Neural-network predictions:

Within ML-DFT (r2SCAN), FePd13 (space group C2/m, no. 12) is found to have an unscreened plasma frequency of 4.96 eV.
Rb7Ce21TcPd (space group I4/mmm, no. 139) was studied in ML-DFT (r2SCAN), where its unscreened plasma frequency equals 1.28 eV.
Pr4In2Ga (space group R-3m) was studied in ML-DFT (r2SCAN), where its unscreened plasma frequency equals 2.42 eV.
Within ML-r2SCAN+rVV10, YCa (space group Fm-3m, no. 225) is found to have an unscreened plasma frequency of 2.79 eV.
Within ML-DFT (r2SCAN), TaMnCoRh (space group Pmmm, no. 47) is found to have an unscreened plasma frequency of 4.16 eV.
WIn15Sb8P8 (space group C2, no. 5) was studied in ML-r2SCAN+rVV10, where its unscreened plasma frequency equals 1.00 eV.
Within ML-DFT (r2SCAN), Hf2V3Rh (space group R-3m, no. 166) is found to have an unscreened plasma frequency of 3.21 eV.
Sc3Ru2Ir (space group Pmn21, no. 31) was studied in ML-DFT (r2SCAN), where its unscreened plasma frequency equals 5.63 eV.